Within ML-r2SCAN, quasi-harmonic to first order, La₂TiWO₇Cl₂ in P6̄, No. 174 is found to have a mean linear thermal expansion at 300 K by r2SCAN of 10.8 10⁻⁶/K.